These calculated values have been blurred a little, so none is exact

| Compound | Symmetry | System | Theory | Remark | Result |
|---|---|---|---|---|---|
| monoclinic ZrO2 | - | C at a site normally held by O directly beside the C_O substitutional defect | approximate HSE06 | a level of C_O–C_O may be missing | E(0/-2) − E_VBM 3.96 eV |
| diamond-cubic Ge | Fd-3m | Al on Ge's site next to Al on Ge's site | approximate HSE06 | - | -1/-2 level relative to the VBM 0.52 eV |
| HfZrO4 | Pc | N-on-O substitution paired with La substituting for Hf at nearest-neighbour distance, an ordered alloy | approximate HSE06 | - | energy released by the reaction La_Hf(-1) + N_O(-1) → La_Hf–N_O(-2) -0.04 eV |
| monoclinic Ga2O3 | - | Al on Ga's site next to F on O's site | approximate HSE06 | - | E_B (neutral) 0.47 eV |
| zinc-blende BAs | - | Be_B-Be_B pair | approximate HSE06 | - | transition level for -1/-2 relative to the VBM 0.24 eV |
| cubic InP | F-43m | nearest-neighbour pair of one Cd atom in place of a host In atom and C substituting for P | approximate HSE06 | C_P–Cd_In can rearrange into a lower defect | binding energy (positive if they attract) (between neutral defects) 0.14 eV |
| rutile SnO2 | P42/mnm | one In atom in place of a host Sn atom and a single Nb atom replacing Sn side by side | approximate HSE06 | - | complex binding energy for total charge +1 -0.02 eV |
| cubic In2O3 | - | F-on-O substitution and the O vacancy on neighbouring sites | approximate HSE06 | - | complex binding energy, F_O(+1) + v_O(+1) + e⁻ → F_O–v_O(+1) 0.29 eV |
| MgO | Fm-3m | B on Mg's site next to N on O's site | approximate HSE06 | - | pair binding energy (B_Mg(-1) + N_O(-1) → B_Mg–N_O(-2)) 1.48 eV |
| diamond cubic Si | Fd-3m | complex of In at a Si site and a Cu interstitial | approximate HSE06 | - | complex binding energy, In_Si(-1) + Cu_i(+1) → In_Si–Cu_i(0) 0.42 eV |
| La2O3 | P-3m1 | interstitial Sb, q = +5, hexagonal | approximate r2SCAN | - | activation energy for migration (within the (0 0 1) plane) 1.9 eV |
| 2H-WS2 | P63/mmc | vacancy on the W site | approximate HSE06 | - | -1/-2 level, VBM-referenced 0.61 eV |
| zinc-blende CdTe | - | vacancy-assisted As on Te sites (with V_Te) in charge state +1 | approximate r2SCAN | - | energy barrier for diffusion (excluding formation) (in all three dimensions) 1.68 eV |
| monoclinic HfO2 | - | Sc at a site normally held by Hf in the first coordination shell of the In_Hf substitutional defect | approximate HSE06 | - | energy of the -1/-2 transition below the conduction band bottom 5.08 eV |
| 4H-SiC | - | Si_C substitutional defect adjacent to Cl substituting for C | approximate HSE06 | - | (+2/+1) level measured from the valence band maximum 2.26 eV |
| TiC | Fm-3m | Nb_Ti-V_Ti pair, rock-salt | approximate r2SCAN | The search reached its limit of time before it had tried every likely hop, so a lower path is likelier than usual; The C atoms round a vacancy of Ti can bond to each other in many ways, of which a search meets only some | hopping barrier for long-range diffusion (in all three dimensions) 6.7 eV |
| zinc-blende GaAs | - | single B atom replacing Ga directly beside Ga at a site normally held by As | approximate HSE06 | B_Ga–Ga_As can rearrange into a lower defect | binding energy of the pair in charge state -1 0.44 eV |
| crystalline InGaZnO4, with Ga and Zn ordered in rows | - | substitutional Li on the Zn site with an interstitial F atom as its nearest neighbour | approximate HSE06 | Li_Zn–F_i can rearrange into a lower defect; F_i(+1) can rearrange into a lower defect; F_i can rearrange into a lower defect | energy released by the reaction Li_Zn(0) + F_i(+1) → Li_Zn–F_i(+1) 0.41 eV |
| alpha-Al2O3 | R-3c | interstitial H beside Hf on the Al site | approximate HSE06 | - | transition level above valence band (+2/0) 4.22 eV |
| wurtzite BeO | P63mc | F at a site normally held by O and a vacant Be site on neighbouring sites | approximate HSE06 | - | pair binding energy at total charge +1 1.2 eV |
| HfSiO4 | - | mobile interstitial Br, q = +1, zircon-type | approximate r2SCAN | - | migration barrier (along [0 0 1]) 0.49 eV |
| alpha-quartz SiO2 | P3221 | Sn substituting for Si in the first coordination shell of a single Li interstitial | approximate HSE06 | the host may rearrange around Sn_Si–Li_i(-1) | position of the 0/-1 level above the VBM 5 eV |
| ZnO | P63mc | Ti_Zn bound to a nearest-neighbour Zn vacancy, q = 0, wurtzite | approximate r2SCAN | - | diffusion barrier (within the (0 0 1) plane) 1.41 eV |
| fluorite CaF2 | - | nearest-neighbor pair of a vacant F site and substitutional Na on the Ca sublattice | approximate HSE06 | - | stabilization energy of the pair in Na_Ca(-1) + v_F(+1) → Na_Ca–v_F(0) 0.67 eV |